At the ML-r²SCAN level, CuSiAgO5 in F-43m shows a maximum on-site magnetic moment of 0.62 μB.